(100) BaSr10O6F4 surface in P-43m, No. 215 by ML-r2SCAN => workfunction 2.59 eV
KNbO3/Ba0.5Pb0.5SnO3 on PbZr0.75Ti0.25O3(001) by an ML model of a dielectric-dependent hybrid with spin–orbit coupling (remark: this method failed a lab check) => ΔE_c (second layer relative to the first layer) 0.07 eV
amorphous As65Zn19Ga16 oxide by ML-r²SCAN+rVV10 (remark: a learned potential made the glass) => formation energy -1.65 eV per atom
antifluorite K2Te(110)/orthorhombic CaSc2O4(001) interface by ML-r²SCAN+rVV10 (remark: this method failed a lab check) => ideal work of separation 0.62 J/m^2
RbK2GaO(O2)2 in P2, No. 3 by ML-r2SCAN => conduction-band effective mass 0.89 m₀
amorphous 33.1Y2O3·62.1SiO2·4.8Al2O3 by ML-r²SCAN+rVV10 (remark: a learned potential made the glass) => mass density ρ_m 3.91 g/cc
La3CuO5 in P3m1, No. 156 by ML-HSE06 => estimated bandgap energy 3.65 eV
Fr2CsNa3F6 in C2/c by ML-r2SCAN => hole effective mass 5.7 m₀
Zr3Cu4Si2/AlP(001) Schottky junction by ML-r2SCAN => interfacial energy 0.46 J/m^2
a-Si0.61Al0.39O1.119N0.457 by ML-r²SCAN+rVV10 (remark: a learned potential made the glass) => formation energy -2.42 eV per atom
stack with a mixed oxide of scandium (75%) and strontium (25%) between amorphous SiO2 and amorphous HfO2 by ML-r2SCAN (remark: a learned potential made the glass; this method failed a lab check; the HfO2 is largely crystalline) => threshold voltage shift ΔV_th -0.453 V
Cs2Ra4Nb3Sb3O20 in P-1 by ML-r2SCAN => formation energy per atom -2.52 eV per atom
Sr3Cd3Ge3Rh2S16 in Ama2, No. 40, antisite cadmium on the sulfur sublattice (Cd_S), under the most favorable growth conditions for the defect by ML-r²SCAN with HSE06 band edges (remark: further charges may be stable) => formation energy with the Fermi level at midgap 2.02 eV
a-Ga19Ge12Sb34Te27S8 by ML-HSE06 (remark: a learned potential made the glass) => estimated band gap (tail states excluded) 1.41 eV
amorphous 60Al2O3·35B2O3·5La2O3 by ML-r²SCAN+rVV10 (remark: a learned potential made the glass) => mass density ρ_m 3.01 g/cc
(201) Ag4ZnGa surface in Pnma, No. 62 by an ML model of the study of adsorption in HSE06 (starting from r²SCAN's structures) => E_ad of C using HSE06 4.25 eV
(001) PdSn surface in Pnma, No. 62 by ML-r2SCAN => γ_surf 1.04 J/m^2
Sr2CoTaO6 in P-62c, No. 190 by ML-r2SCAN (remark: without LO-TO splitting) => maximum zone-center phonon frequency (no LO-TO splitting) 867 cm-1
Ir in Fm-3m, No. 225, single silicon impurity atom by ML-r2SCAN => E_sol relative to the pure solute element -0.43 eV
KNa3Ir2O6 in C2/m, No. 12 by ML-r2SCAN => formation energy per atom -1.33 eV per atom
a-Al0.71Y0.29O1.186N0.209 by ML-r²SCAN+rVV10 (remark: a learned potential made the glass) => elastic modulus (E) 137 GPa
Cs3Na12Sb7Se31 in P1, (111) surface by ML-r²SCAN+rVV10 => IP 4.73 eV
BaAgPuSe3 in Cmcm by ML-r²SCAN+rVV10 => estimated bandgap energy 0.51 eV
Ba4CuAl in P4/mmm, No. 123 by ML-r²SCAN+rVV10 => ω_p 2.67 eV